At the ML-r2SCAN level, Ni5Zn2GaB2 (P4/mbm) shows a maximum integrated spin magnetization within an atomic sphere of 0.2 μB.